## Pt3ZnTlTaSm2 (#6)
ML-r²SCAN results
imaginary part of the interband dielectric function at 3 eV: 14